| Crystal | Symmetry | System | Method | Result |
|---|---|---|---|---|
| ZnGa₂Se₂S₂ | P1 | - | ML-r²SCAN+rVV10 | effective mass of holes 0.73 m0 |
| Rb3KTh2Se6 | C2/m | - | ML-r²SCAN+rVV10 | effective mass of holes 2.43 m0 |
| Ce3W2C3N12 | P212121 | carriers: holes | ML-HSE06 with spin-orbit coupling where it matters, averaged at 300 K, over all directions | direction-averaged hole mass from HSE06 4.9 m0 |
| NaInHfF6 | P-31c | - | ML-r²SCAN | effective mass of holes 1.48 m0 |
| BaNS4 | P-1 | - | ML-r²SCAN+rVV10 | effective mass of holes 2.41 m0 |
| potassium gadolinium vanadium oxide K₃GdV₂O₈ | Fmm2 | - | ML-r²SCAN | effective mass of holes 6.4 m0 |
| Al₃AsTe₃ | Cm | - | ML-r²SCAN+rVV10 | effective mass of holes 0.61 m0 |
| copper chromium fluoride CuCrF₆ | P-31c | - | ML-r²SCAN | effective mass of holes 6.6 m0 |
| zinc ruthenium titanium oxide Zn₄RuTi₃O₁₂ | P3m1 | - | ML-r²SCAN | effective mass of holes 6.3 m0 |
| NaTa2HO6 | R3c | - | ML-r²SCAN+rVV10, averaged at 300 K | mean hole effective mass mh* 2.84 m0 |
| francium cadmium hydride Fr₂CdH₄ | Pnma | - | ML-r²SCAN | effective mass of holes 1.98 m0 |
| Ba₂GeP₂ | P2₁/c | - | ML-r²SCAN+rVV10 | effective mass of holes 0.93 m0 |
| barium cobaltite | P6₃/mmc | - | ML-r²SCAN+U | effective mass of holes 2.95 m0 |
| cesium aluminum hydride Cs₂AlH₅ | P4/mmm | - | ML-r²SCAN | effective mass of holes 0.95 m0 |
| KBrN₄ | Pnma | - | ML-r²SCAN | effective mass of holes 4.6 m0 |
| CsAl₂Sn₆Br₉F₁₀ | Pbcn | - | ML-r²SCAN | effective mass of holes 3.06 m0 |